Estimated by a model fitted to DFT

film of Ni (100) on Nb6C5 (021)
functional: surrogate r2SCAN+rVV10
work of separation: 3.24 J/m²

film of Ir3Ge7 (110) on YZn (110)
functional: surrogate r2SCAN+rVV10
work of separation: 2.93 J/m²

film of In (110) on BaTiF6 (10-10)
functional: surrogate r2SCAN+rVV10
remark: this method failed a lab check: work of separation
work of separation: 0.23 J/m²

film of Rh (111) on MgV2O6 (10-1)
functional: surrogate r2SCAN+rVV10
remark: this method failed a lab check: work of separation
work of separation: 1.22 J/m²

Rh(001) on LaB6(111) (calcium hexaboride structure)
functional: surrogate r2SCAN+rVV10
remark: this method has passed no lab check, and failed one on pairs that react
work of separation: 3.45 J/m²

film of CuAl (001) on V3Si (110)
functional: surrogate r2SCAN+rVV10
work of separation: 4.05 J/m²

film of CoSn (10-10) on VIr3 (100)
functional: surrogate r2SCAN+rVV10
work of separation: 4.86 J/m²

film of Ti6O (10-10) on Ru (10-11)
functional: surrogate r2SCAN+rVV10
work of separation: 5.41 J/m²

film of Pt2Si (100) on Mo3B2 (100)
functional: surrogate r2SCAN+rVV10
work of separation: 3.9 J/m²

film of TaIr3 (111) on Gd2BiO2 (001)
functional: surrogate r2SCAN+rVV10
work of separation: 3.4 J/m²

Fm-3m Au(111) on Pm-3m Pd3Sn(100)
functional: surrogate r2SCAN+rVV10
work of separation: 2.92 J/m²

Cmcm NiB(010) on Fm-3m Ag(110)
functional: surrogate r2SCAN+rVV10
work of separation: 2.5 J/m²